1. TiTaTc2 [Fm-3m]: ML-r2SCAN interband imaginary permittivity ε″ at 1.5 eV 16.0
2. Au$_4$CoPa [P2$_1$/m, No. 11]: ML-r2SCAN N(E$_F$) 0.480 per eV per atom
3. CaLa3Pt8 [R3m]: ML-r2SCAN 550 nm reflectance 54.2 %
4. C$_{14}$H$_{15}$InO [Pc, No. 7]: ML-r²SCAN+rVV10 estimated smallest direct gap 3.27 eV
5. La10Y3Sc3Sb16 [R-3m]: ML-r²SCAN+rVV10 v$_m$ 2.65 km s⁻¹
6. zircon-type HfSiO$_4$(101) contacted by rhombohedral As(0001): ML-r²SCAN+rVV10 with HSE06 band edges (remark: this method failed a lab check) E$_F$ − E$_v$ at the interface 2.54 eV
7. Hg2Ge2AsP3 [C2], interstitial F: ML-r²SCAN, against HSE06's band edges deepest defect level measured from the nearest band edge 0.108 eV
8. TlNp$_3$I$_{16}$ [C2/m, No. 12]: ML-HSE06 estimated band gap in the presence of spin-orbit coupling 0.99 eV
9. SnAg$_2$SiS$_4$ [Pmn2$_1$, No. 31]: ML-r2SCAN magnetic moment per atom 0.000 Bohr magnetons per atom
10. Nb$_2$MgO$_4$ [Cc, No. 9]: ML-r2SCAN absolute hydrostatic piezoelectric constant d$_h$ 1.60 pC/N
11. arsenic oxide trifluoride [P$\bar{1}$, No. 2]: ML-r²SCAN and r²SCAN+rVV10 electronic part of the polarisability (α$_{el}$) 4.74 Å³ per formula unit
12. NiAl(110) deposited on CaMoO$_4$(001): ML-r²SCAN+rVV10 metal–substrate distance 1.96 Å
13. Ga$_2$Al$_8$MnNa$_2$N$_{10}$O$_2$ [P2$_1$, No. 4]: ML-r2SCAN c$_V$(298 K) 0.665 kJ/(kg K)
14. Si2Bi4Te5Se4 [P-1]: ML-r²SCAN+rVV10 and r²SCAN largest ω$_{LO}$ among the polar modes 485 1/cm
15. Nd2HfZn13Sn2Pt [P-4m2]: ML-r2SCAN N(E$_F$) including spin-orbit coupling 0.315 per eV per atom
16. In$_2$KRbO$_2$ [Cm, No. 8]: ML-r²SCAN shifted to the HSE06 gap zero-frequency electronic birefringence Δn(0) 0.193
17. Lu$_3$LaO$_6$ [Ia$\bar{3}$, No. 206], lanthanum-site zirconium ($\mathrm{Zr_{La}}$): ML-HSE06 (remark: further charges may be stable) donor level (+/0) below E$_c$ 0.44 eV
18. Ca$_2$B$_8$O$_{15}$ [P$\bar{1}$, No. 2]: ML-r²SCAN+U estimated volume deformation potential of the minimum direct band gap -0.39 eV
19. GaW$_2$Ta [P312, No. 149]: ML-r2SCAN 650 nm reflectance 55.3 %
20. YPbRu2O7 [Imma]: ML-r2SCAN net magnetization 0.003 T
21. WPtSr$_3$S$_6$ (111) surface [C2/c, No. 15]: ML-r2SCAN tensile surface stress τ averaged over in-plane directions 0.22 N/m
22. Al$_4$Ra$_5$O$_{10}$F$_2$ [C2/c, No. 15]: ML-r2SCAN average ħω_LO 38.5 meV
23. amorphous Sc/Mg-doped SiO$_2$ (10 cation % Sc and 6 cation % Mg): ML-r²SCAN with HSE06's shift (remark: a learned potential made the glass; this method failed a lab check) RI at 633 nm 1.522
24. C$_{14}$H$_{22}$Cd$_2$F$_6$O$_{12}$ [P$\bar{1}$, No. 2]: ML-r²SCAN+rVV10 shifted to the HSE06 gap zero-frequency electronic birefringence Δn(0) 0.091